Neural-network predictions (not simulated directly)

Compound	Method	Remark	Work of separation with slabs frozen at the interface geometry [J/m2]
a-SiO2 with a Tc3Zr overlayer	ML-r2SCAN meta-GGA	a learned potential made the glass	2.07